* K3OSe2 [P-62m, #189]: ML-r2SCAN+rVV10 shifted to the HSE06 gap predicted absorption onset relative to the band gap 1.354 eV
* CoIn3V2Y12Zn6 [P3m1, #156]: ML-r2SCAN meta-GGA B 64 GPa